Surrogate-model predictions

CuAu (001)/LaMg (110) stack by ML-estimated r²SCAN+rVV10 -> work of separation 2.6 J/m2
NbGe2 (0001)/InP (100) stack by ML-estimated r²SCAN+rVV10 (remark: this method failed a lab check: work of separation) -> work of separation 2.1 J/m2
Ca (111)/WSi2 (001) stack by ML-estimated r²SCAN+rVV10 (remark: this method has passed no lab check, and failed one on pairs that react) -> work of separation 2.8 J/m2
CuInO2 (01-12)/TbPO4 (100) stack by ML-estimated r²SCAN+rVV10 -> work of separation 1.2 J/m2
CuZn(110) on YAlO3(010) (orthorhombic perovskite structure) by ML-estimated r²SCAN+rVV10 (remark: this method failed a lab check: a work of adhesion's change between two substrates) -> work of separation 1.8 J/m2
Na (110)/Mo-terminated Mo3Si (001) stack by ML-estimated r²SCAN+rVV10 (remark: this method has passed no lab check, and failed one on pairs that react) -> work of separation 1.3 J/m2
Cu2CdSiTe4 (001)/FeAs2 (101) stack by ML-estimated r²SCAN+rVV10 -> work of separation 1 J/m2
Ti2O3 (11-20)/CaTe (100) stack by ML-estimated r²SCAN+rVV10 (remark: this method failed a lab check: work of separation) -> work of separation 1.1 J/m2
Sb (0001)/TaN-terminated Ta2N (11−21) stack by ML-estimated r²SCAN+rVV10 (remark: this method has passed no lab check, and failed one on pairs that react) -> work of separation 1.8 J/m2
Ti (0001)/LaInO3 (100) stack by ML-estimated r²SCAN+rVV10 (remark: this method failed a lab check: a work of adhesion's change between two substrates) -> work of separation 4 J/m2
Zr(0001) on TaN(10−11) (ε-TaN structure) by ML-estimated r²SCAN+rVV10 (remark: this method has passed no lab check, and failed one on pairs that react) -> work of separation 4.4 J/m2
Fe (110)/YPO4 (100) stack by ML-estimated r²SCAN+rVV10 (remark: this method failed a lab check: a work of adhesion's change between two substrates) -> work of separation 1 J/m2
F-43m ZnS(110) on F-43m LiZnN(110) by ML-estimated r²SCAN+rVV10 -> work of separation 0.8 J/m2
Sr (10-11)/Hf5Al3N (10-10) stack by ML-estimated r²SCAN+rVV10 -> work of separation 1.7 J/m2
Fm-3m NaF(100) on P63mc BeO(10-10) by ML-estimated r²SCAN+rVV10 -> work of separation 0.6 J/m2
CrB4 (100)/MoN (10-10) stack by ML-estimated r²SCAN+rVV10 -> work of separation 4.8 J/m2